{"compound": "ScBi3O6", "space_group": "R-3", "method": "ML-HSE06", "index of refraction": 2.3}
{"compound": "Mg7Ni16SnO32", "space_group": "I-42m", "method": "ML-r²SCAN+U", "lowest free-carrier plasma energy [eV]": 0.9}